Values estimated by a neural network for materials that may not exist.

We ran ML-r2SCAN with HSE06 band edges on the Si(001)/CrB2 interface (remark: this method failed a lab check) and found that its Schottky barrier height for electrons is 0.55 eV.

When Mg5STe4 (No. 156) is calculated with ML-r2SCAN+rVV10 (remark: without LO-TO splitting), the maximum zone-center phonon frequency (no LO-TO splitting) is 352 cm⁻¹.

We ran ML-r2SCAN+U on Ca2MoO6U (No. 146) and found that its bulk modulus K is 143 GPa.

We ran ML-r2SCAN on the GaMo(1 0 -1) surface (No. 10) and found that its energy of nitrogen adsorption with the regularized-restored SCAN (r²SCAN) functional is -0.54 eV.

When the O-terminated diamond(001)/Hf5Si3 interface is calculated with ML-r2SCAN with HSE06 band edges (remark: this method failed a lab check), the Schottky barrier height for electrons is 2.95 eV.

We ran ML-r2SCAN+rVV10 on Ag33Te61S6 glass (remark: a learned potential made the glass) and found that its density is 6.88 g/cm^3.

We ran ML-r2SCAN with HSE06 band edges on the c-BN(001)/YZn3 interface (remark: this method failed a lab check) and found that its Schottky barrier height for electrons is 3.28 eV.

We ran ML-r2SCAN with HSE06's shift on 49.5SiO2-30.1GeO2-7.5B2O3-12.9ZrO2 glass (mol%) (remark: a learned potential made the glass; this method failed a lab check) and found that its predicted Tauc gap is 5.97 eV.

When AgB2O8Sr3 (No. 25) is calculated with ML-r2SCAN+U, the intraband plasma frequency is 1.36 eV.

We ran ML-r2SCAN on crystalline MoTiC2 deposited on a-ZrO2 (remark: a learned potential made the glass) and found that its unrelaxed W_sep is 1.48 J/m².

When RuSc2Si3 (No. 139) is calculated with ML-r2SCAN, the intraband plasma frequency is 3.06 eV.

We ran an ML model of a dielectric-dependent hybrid with spin–orbit coupling on the BaHfxTi1−xO3 (x = 0.25)/KNbO3 interface grown on SrHfO3(001) (remark: this method failed a lab check) and found that its conduction band offset (KNbO3 relative to BaHf0.25Ti0.75O3) is -0.47 eV.

When the Fe3Ta4Zn(1 1 2) surface (No. 47) is calculated with ML-r2SCAN, the energy of oxygen adsorption with the regularized-restored SCAN (r²SCAN) functional is -2.61 eV.

When amorphous Si76Ti24 oxide is calculated with ML-r2SCAN+rVV10 (remark: a learned potential made the glass), the density is 2.45 g/cm^3.

When Sc2Te3 (No. 11) is calculated with ML-r2SCAN, over all directions, the electron effective mass is 0.72 m_0.

When a Ba_i center in BaSe (No. 194) (at the chemical potential limit most favorable to the defect) is calculated with ML-r2SCAN with HSE06 band edges (remark: further charges may be stable), the E_form (EF at midgap) is 1.58 eV.

When the CuNbPd2(1 1 0) surface (No. 62) is calculated with ML-r2SCAN, the E_vac − EF is 4.69 eV.

When the ZnxCd1−xSe (x = 0.375)/InP interface grown on Zn0.625Cd0.375Se(001) is calculated with ML-HSE06 with spin–orbit coupling (remark: this method failed a lab check), the valence band offset (Zn0.375Cd0.625Se relative to InP) is -0.33 eV.

When GaLaMg2 (No. 11) is calculated with ML-r2SCAN, the predicted VBM–CBM gap is 0.00 eV.

We ran ML-r2SCAN on amorphous SiO2/HfO2 with a mixed-oxide dipole layer (75% Ac, 25% Sc) (remark: a learned potential made the glass; this method failed a lab check; the HfO2 is largely crystalline) and found that its Vth change is -0.518 V.

When interstitial Te in Sb2Te2Se (R-3m) (in the growth that favours it most) is calculated with ML-r2SCAN+rVV10 with HSE06 band edges (remark: further charges may be stable), the E_form (EF at midgap) is 2.13 eV.

We ran ML-r2SCAN+rVV10 with HSE06 band edges on Bi(0001)/Hf-terminated SrHfO3(101) and found that its Schottky barrier height for electrons is 3.20 eV.

We ran ML-HSEsol on Be2La2O5 (No. 15) and found that its ΔHf is -3.31 eV per atom.

When Al2CuW (No. 28) is calculated with ML-r2SCAN, the predicted VBM–CBM gap is 0.00 eV.